Within ML-r2SCAN, the Nb2MnFe3(10-11) surface [P6_3/mmc] is found to have a surface energy of 2.68 J/m².